ML estimates for possibly hypothetical materials (not calculations):

Formula, Space group, Theory, Remark, Result
P42/mnm MoO2(100) on Fd-3m MgAl2O4(111), -, ML-r²SCAN+rVV10 with HSE06 band edges, this method failed a lab check, electron Schottky barrier 4.97 eV
barium gallium selenide (BaGa₄Se₇), "Pmmn, orthorhombic", ML-HSE06, -, predicted E_gap 2.64 eV
SnO₇N₂, "P3₁, trigonal", ML-r²SCAN+U+rVV10, -, predicted E_gap 3.29 eV
chromium titanium niobium oxide (CrTiNbO₆), "Fd3̄m, cubic", an ML model of an optimally tuned hybrid with spin-orbit coupling, -, predicted E_gap 3.25 eV
Cu₃Be₉Hf₃YGe₈, "Cmcm, orthorhombic", ML-r2SCAN, -, B0 124 GPa
lanthanum bismuth telluride (La₃BiTe₆), "P2₁/m, monoclinic", ML-HSE06, -, predicted E_gap 1.26 eV
H in the Au matrix (T = 900 K), -, ML-r2SCAN, -, GB segregation free energy -0.12 eV
"melt-quenched amorphous AlMgOxNy (Al:Mg = 81:19, O:N = 32:68)", -, ML-r²SCAN+rVV10, a learned potential made the glass, density 3.00 g/cm^3